formula & theory & remark & W$_{sep}$ (unrelaxed) [J/m^2] \\
\hline
interface between MnTi and HfSiO$_4$ & ML-DFT-r2SCAN & a learned potential made the glass & 2.53 \\
interface between Ba$_3$Au and HfO$_2$ & ML-DFT-r2SCAN & a learned potential made the glass & 2.20 \\
largely disordered AuTl on amorphous HfO2 & ML-DFT-r2SCAN & a learned potential made the glass & 0.40 \\
interface between Tc and Al$_2$O$_3$, with 4.5 O/nm² at the interface & ML-DFT-r2SCAN & a learned potential made the glass & 2.00 \\
interface between crystalline PdTc and ZrO$_2$, with 4.5 O/nm² at the interface & ML-DFT-r2SCAN & a learned potential made the glass & 2.51 \\
interface between PdSc and ZrO$_2$ & ML-DFT-r2SCAN & a learned potential made the glass & 3.52 \\
interface between WY and Al$_2$O$_3$ & ML-DFT-r2SCAN & a learned potential made the glass & 3.26 \\
interface between crystalline ReC and Al$_2$O$_3$ & ML-DFT-r2SCAN & a learned potential made the glass & 1.19 \\